Properties predicted by machine learning for real and hypothetical materials (not first-principles results)

ML-DD-RSH-CAM gives Se on Zr's site in MnRhZr2Te2 (P-4m2) (remark: further charges may be stable) a transition level below conduction band (+1/0) of 0.7 eV.
ML-r²SCAN+rVV10 shifted to the HSE06 gap gives C₉H₂₀LiTh₃O₂S (P-1, No. 2) an onset of direct absorption at 10 per μm of 4.6 eV.